1. Ag(111) on SiO2(101) (α-cristobalite structure): ML-r2SCAN+rVV10 (remark: this method failed a lab check) ideal work of separation 0.3 J/m²
2. barium(110) on a tin monoxide (001) substrate: ML-r2SCAN+rVV10 (remark: this method failed a lab check) ideal work of separation 0.6 J/m²
3. Ni(001) on NbO(110) (niobium monoxide structure): ML-r2SCAN+rVV10 (remark: this method failed a lab check) ideal work of separation 3.5 J/m²
4. titanium(0001) on a C49-structured titanium disilicide (111) substrate: ML-r2SCAN+rVV10 (remark: this method failed a lab check) ideal work of separation 4.2 J/m²
5. scandium trialuminide (111) on a corundum-structured alumina(11−20) substrate: ML-r2SCAN+rVV10 (remark: this method failed a lab check) ideal work of separation 1.3 J/m²
6. Cu3Au(111) on CaF2(110) (fluorite structure): ML-r2SCAN+rVV10 (remark: this method failed a lab check) ideal work of separation 0.5 J/m²
7. rhodium(001) on a cadmium fluoride (110) substrate: ML-r2SCAN+rVV10 (remark: this method failed a lab check) ideal work of separation 1.3 J/m²
8. sodium(110) on a Si-terminated lanthanum oxyorthosilicate (010) substrate: ML-r2SCAN+rVV10 (remark: this method failed a lab check) ideal work of separation 0.5 J/m²
9. tantalum(110) on a Mo-terminated dimolybdenum boride (001) substrate: ML-r2SCAN+rVV10 (remark: this method failed a lab check) ideal work of separation 5.4 J/m²
10. bismuth(0001) on a tetragonal zirconia-structured zirconia(001) substrate: ML-r2SCAN+rVV10 (remark: this method failed a lab check) ideal work of separation 0.4 J/m²
11. rhodium(111) on a molybdenum monocarbide (10−10) substrate: ML-r2SCAN+rVV10 (remark: this method failed a lab check) ideal work of separation 5.2 J/m²
12. hafnium(0001) on a Ti-terminated pentatitanium trisilicide (0001) substrate: ML-r2SCAN+rVV10 (remark: this method failed a lab check) ideal work of separation 3.5 J/m²
13. bismuth(0001) on a thorium dioxide (111) substrate: ML-r2SCAN+rVV10 (remark: this method failed a lab check) ideal work of separation 0.3 J/m²
14. strontium(111) on a corundum-structured alumina(01−12) substrate: ML-r2SCAN+rVV10 (remark: this method failed a lab check) ideal work of separation 1.2 J/m²
15. TiN(001) on CaCO3(10−14) (calcite structure): ML-r2SCAN+rVV10 (remark: this method failed a lab check) ideal work of separation 0.7 J/m²
16. Pt3Sn(111) on a zinc aluminate (001) substrate: ML-r2SCAN+rVV10 (remark: this method failed a lab check) ideal work of separation 0.9 J/m²